Estimates, from a fitted model

Each compound, then its ML-estimated formation enthalpy per atom [eV/atom]
DyH3: -0.63
Cl10Cs4FeZn2: -1.85
Cs2In8S13 [No. 11]: -0.92
AsF3 [No. 225]: -2.16
Rh11Ge19: -0.45
Ho5Zr4BO17: -3.78
NaSrAl5O9 [No. 14]: -3.31
K(AgTe)2: -0.48
Li2MoCO5: -2.02
Fe7O13: -1.42
SmH3: -0.61
MgLi8Br2O4: -2.14
Ni4S: -0.18
K0.06Rb0.94H: -0.27
LaTeI: -1.76
K3CoNCl4O3: -1.46
PrSc: -0.10
K3TiBrCl6: -2.01
CoH2: 0.03
Cd0.85Mg0.15O: -1.56
Li3AlCd2Cl10: -1.76
CeZnAs2ClO7: -2.11
Li16.4Sm0.02Si4: -0.24
SmNb4Te8: -0.77
Cl3CuI4InRb2: -1.21
Li3LaN2: -0.84
Sr2Ca3CdTe6: -1.61
CrRh5: -0.07
La5Sn3 [P63/mcm]: -0.80
ReRu2: -0.10
NbAl0.9Cu1.1: -0.30
Hf5Sb3: -0.68